Estimates, from a fitted model

ML-estimated Debye temperature [K]:
Yb-Pb-Cu compound YbPbCu4 227
cubic silver niobium carbide Ag6Nb6C (Fd-3m, cubic) 288
YGe2Ag2 293
LaPtClN 232
Ti-Ga compound TiGa 452
LaSi12Fe4 665
C2PdLu 377
K2Mn2Zn4Se4O15 294
Ba2Cr3(VO)2 308
cubic indium gallium arsenide In0.03Ga0.97As (F-43m, cubic) 338
yttrium nickel phosphide YNiP 389
strontium copper arsenide SrCu5As3 245
yttrium cobalt sulfide YCoS 358
SmZrSb 234
Mn2TeO4 330
NbSiS2 384
Fe-Co compound Fe0.8Co0.2 450
Pt2SZr 222
thallium bromide TlBr3 104
As2Mn3S2 302
LaFePO0.98Cl0.02 360
strontium aluminum gallium germanide SrAl0.7Ga0.3Ge 278
Rh-Co compound Rh0.03Co0.97 446
Ag3Pb2SbS6 164